Estimated by a model fitted to DFT

{"compound": "α-Al2O3", "system": "P_Al substitution beside Li in place of one Al atom", "method": "surrogate HSE06", "binding energy (positive if they attract) (between neutral defects) [eV]": 9.24}
{"compound": "Sc2O3", "system": "mobile interstitial Br in the +1 charge state, bixbyite", "method": "ML-predicted HSE06", "hopping barrier for long-range diffusion [eV]": 1.62}
{"compound": "hexagonal GeO2", "system": "S_O-Na_i complex", "method": "ML-predicted HSE06", "remark": "shallow levels aren't counted", "+2/0 ionization level above the VBM [eV]": 3.05}
{"compound": "β-Ga2O3", "system": "nearest-neighbor pair of Mn replacing a Ga atom and Cl in place of one O atom", "method": "ML-HSE06", "Fermi-level-dependent binding energy at the conduction band's bottom [eV]": 0.62}
{"compound": "zinc-blende BN", "system": "gallium atom occupying a boron site paired with a nitrogen interstitial", "method": "estimated HSE06", "energy released by the reaction Ga_B(0) + N_i(-1) → Ga_B–N_i(-1) [eV]": 0.27}
{"compound": "monoclinic HfO2", "system": "nearest-neighbour pair of Ta at a site normally held by Hf and a single As atom replacing O", "method": "estimated HSE06", "remark": "shallow levels aren't counted", "transition level above valence band (+8/+6) [eV]": 0.72}
{"compound": "SiC", "system": "Ti on the Si site paired with a Si vacancy with charge 0, 3C", "method": "estimated r2SCAN", "migration enthalpy [eV]": 5.29}
{"compound": "silicon", "system": "complex of nitrogen at a silicon site and a Li_i interstitial", "method": "ML-HSE06", "remark": "shallow levels aren't counted", "transition level for +1/0 relative to the VBM [eV]": 0.01}